## Ag2Pd3Au12 intermetallic in P63/mmc
ML-DFT (r2SCAN) results
remark: without LO-TO splitting
maximum zone-center phonon frequency (no LO-TO splitting): 186 cm-1